Formula & Symmetry & Functional & Largest phonon DOS gap [cm⁻¹] \\
\hline
CsLuMgTe3 & P21/c & ML-r2SCAN+rVV10 & 53 \\
sodium chloride & Fm$\bar{3}$m & ML-DFT-r2SCAN & 0 \\
Cd$_{14}$TiSe$_{16}$ & P$\bar{4}$2m & ML-r2SCAN+rVV10 & 61 \\
Cu2TiO4 & Fd-3m & ML-r2SCAN+U & 99 \\
Sr9Y3Si2P11 & P213 & ML-r2SCAN+rVV10 & 71 \\
CaNi2SnTe4 & P2/m & ML-r2SCAN+rVV10 & 5 \\
CAs2O4 & P42/m & ML-r2SCAN+U & 298 \\
La$_2$AgO$_4$ & P2$_1$/c & ML-r2SCAN+U+rVV10 & 14 \\
SrCoSi$_4$O$_{10}$ & P3 & ML-r2SCAN+U & 138 \\
Sr$_3$GeAs$_7$ & P2$_1$/m & ML-DFT-r2SCAN & 16 \\
RhIn$_4$ & Pm$\bar{3}$m & ML-DFT-r2SCAN & 5 \\
cobalt diarsenide & P2$_1$/c & ML-DFT-r2SCAN & 0 \\
Mg3Mn10In10Ir2 & P4/mbm & ML-DFT-r2SCAN & 5 \\
BaSr2Br2Cl4 & Pbcn & ML-r2SCAN+rVV10 & 5 \\
AgGaSe2 & P42/m & ML-r2SCAN+rVV10 & 20 \\
MgAl$_2$TiO$_6$ & R3 & ML-r2SCAN+U & 11 \\
Te$_2$Ag$_2$SbP & P$\bar{6}$m2 & ML-r2SCAN+rVV10 & 72 \\
Hf$_2$Ti$_3$N$_4$ & P$\bar{3}$m1 & ML-DFT-r2SCAN & 115 \\
KTmZrSe$_4$ & P$\bar{1}$ & ML-r2SCAN+rVV10 & 0 \\
Al$_3$Zn$_8$InAg$_4$S$_{16}$ & I$\bar{4}$2m & ML-DFT-r2SCAN & 55 \\
Mn2InAgBi3As3S13 & P-1 & ML-r2SCAN+rVV10 & 12 \\
Rb$_2$CdSnS$_4$ & Pmn2$_1$ & ML-DFT-r2SCAN & 53 \\
Li4(OH)3Br & P21/m & ML-DFT-r2SCAN & 2672 \\
AgBiOSe & Pca21 & ML-DFT-r2SCAN & 21 \\
Na$_2$AuBi$_2$ & C2/m & ML-DFT-r2SCAN & 10 \\
CoAg$_5$Se$_8$ & F$\bar{4}$3m & ML-DFT-r2SCAN & 20 \\
Ge2O(VO4)2 & Cmce & ML-DFT-r2SCAN & 85 \\
Ba$_2$MgF$_6$ & P4$_2$/mnm & ML-DFT-r2SCAN & 25 \\
Li$_2$InBSe$_4$ & I$\bar{4}$ & ML-DFT-r2SCAN & 185 \\
Hf(HPO$_4$)$_2$ & I4$_1$cd & ML-DFT-r2SCAN & 2232 \\
Na$_2$Li$_2$NpMoBr$_{12}$ & C2 & ML-r2SCAN+U & 26 \\
BaCuF$_4$ & I4/mcm & ML-DFT-r2SCAN & 48 \\